Compound; Space group; Method; Intrinsic resistivity at 300 K [μΩ-cm]
Ta3Cs4S; I-42m, tetragonal; ML-PBEsol with spin–orbit coupling; 70
Zn2Co6CN; P4/mmm, tetragonal; ML-PBEsol; 45
ZrPTe; Immm, orthorhombic; ML-r²SCAN; 50
Hf2PN; R-3m, rhombohedral; ML-r²SCAN; 22
GaY4S3; I4/mmm, tetragonal; ML-r²SCAN; 26
Hf2SbAs; P63/mmc, hexagonal; ML-PBEsol with spin–orbit coupling; 32
AlTi4Hf; Cmmm, orthorhombic; ML-PBEsol with spin–orbit coupling; 95
HfScS2; P4/mmm, tetragonal; ML-PBEsol with spin–orbit coupling; 27
Fe4Zr10Ge11; R-3m, rhombohedral; ML-r²SCAN; 134
Al4Mo16Rh3Ti; P-43m, cubic; ML-PBEsol; 43
titanium monosilicide; Pnma, orthorhombic; ML-r²SCAN; 20
Nb5C; Cmmm, orthorhombic; ML-r²SCAN; 26
NiPrB4; I4/mmm, tetragonal; ML-r²SCAN; 37
VSc3Li3C9; Cmcm, orthorhombic; ML-r²SCAN; 40
GaLa4Sr7O4; P-43n, cubic; ML-r²SCAN; 82
Au4Rh3Zr; Im-3m, cubic; ML-PBEsol; 20
YMg4Al9In2Pt3; R32; ML-r²SCAN; 19
Pt5Pd5Na2; Pmmm, orthorhombic; ML-r²SCAN; 15
Nd2Zn5Tl; Cmcm; ML-r²SCAN; 62
BaHf9N12; C2/m; ML-r²SCAN; 75
NbTiTe4; P2/c, monoclinic; ML-r²SCAN; 134
Mn2CoS4; P21/m, monoclinic; ML-r²SCAN; 105
Mo2W2V; C2/m, monoclinic; ML-PBEsol; 5
B31 rhodium germanide; -; ML-PBEsol with spin–orbit coupling; 44